Neural-network predictions (not first-principles results):

Formula & Space group & Case & Method & Remark & Result \\
\hline
amorphous GeBiO$_{x}$ (Ge:Bi = 71:29) & - & - & ML-r²SCAN & a learned potential made the glass & static dielectric constant 11.0 \\
cubic ordered GaSb$_{0.25}$As$_{0.75}$ & P$\bar{4}$3m & point defect Co$_{As}$ & ML-HSE & further charges may be stable & transition level above valence band (0/-1) 0.13 eV \\
P63/mmc V2GaC(0001) on R-3m PdCoO2(01-12) & - & - & ML-r2SCAN+rVV10 & this method failed a lab check & work of separation 4.23 J/m² \\
amorphous La-Hf-O-N (cation ratio La:Hf = 55:45, N/(N+O) = 0.39) & - & - & ML-r2SCAN with HSE06's shift & a learned potential made the glass; this method failed a lab check & predicted Tauc gap 3.24 eV \\
amorphous Mg-Zr-O-N (cation ratio Mg:Zr = 96:4, N/(N+O) = 0.54) & - & - & ML-r2SCAN with HSE06's shift & a learned potential made the glass; this method failed a lab check & predicted Tauc gap 2.57 eV \\
Cd2FeGe6AsP7 & P1 & - & ML-r²SCAN & - & shear modulus 52 GPa \\
monoclinic Cu$_{3}$Ni$_{2}$Pd$_{2}$ & C2/m & - & ML-r²SCAN & - & energy of formation 0.00 eV per atom \\
monoclinic YGaAlN$_{3}$ & Cc & - & ML-DD-RSH-CAM with spin-orbit coupling & - & predicted band gap 4.38 eV \\
NaAgF2 & P63/mmc & (10-10) surface & ML-r²SCAN & - & ionization potential 5.52 eV \\
Ag(111)/single-layer PdSe$_{2}$ junction & - & - & ML-r2SCAN+rVV10 & - & unrelaxed work of separation 0.99 J/m² \\
TiS on Ge(001) & - & - & ML-r²SCAN & - & interface energy 1.05 J/m² \\
triclinic K$_{2}$NaAcSc$_{2}$Te$_{6}$ & P$\bar{1}$ & (001) facet, from the bulk band edges & ML-HSE & - & ionization potential 2.71 eV \\